The ML-estimated Poisson's ratio of the potassium oxide K2O3 is generally given as 0.31.